formula; theory; remark; modulus of elasticity in tension [GPa]
amorphous 37WO3·37SiO2·26ZrO2; ML-r²SCAN+rVV10; a learned potential made the glass; 51.8
a-Al49H51 (mass density 1.373 g cm⁻³); ML-r²SCAN+rVV10; a learned potential made the glass; 37.9
a-C75H25 (at.%, mass density 2.895 g cm⁻³); ML-r²SCAN+rVV10; a learned potential made the glass; 610
a-Si0.63Y0.22Al0.15O1.064N0.501; ML-r²SCAN+rVV10; a learned potential made the glass; 127
a-In34Ge23Te43; ML-r²SCAN+rVV10; a learned potential made the glass; 33.3
a-B72C8N20 (mass density 3.087 g cm⁻³); ML-r²SCAN+rVV10; a learned potential made the glass; 604
amorphous Hf oxynitride with 29% N; ML-r²SCAN+rVV10; a learned potential made the glass; 163
a-Ga7Ge16Se77; ML-r²SCAN+rVV10; a learned potential made the glass; 15.1